Machine-learning estimates, not calculations

{"formula": "cubic In2O3", "case": "nearest-neighbor pair of an In vacancy and a K atom occupying an In site", "xc": "ML-estimated HSE06", "remark": "shallow levels aren't counted", "energy of the -1/-2 transition above the valence band top [eV]": 1.82}
{"formula": "α-quartz SiO2", "case": "substitutional B on the Si site adjacent to As occupying one O site", "xc": "estimated HSE06", "remark": "shallow levels aren't counted", "transition level above valence band (+2/+1) [eV]": 1.38}
{"formula": "baddeleyite-type HfO2", "case": "complex of Hf substituting for O and interstitial Li", "xc": "ML-estimated HSE06", "remark": "shallow levels aren't counted", "position of the +2/+1 level above the VBM [eV]": 3.51}
{"formula": "HfZrO4", "sg": "Pc", "case": "interstitial Cu directly beside the O_Hf substitutional defect, an ordered alloy", "xc": "ML-HSE06", "remark": "shallow levels aren't counted", "ε(-4/-5) − E_V [eV]": 5}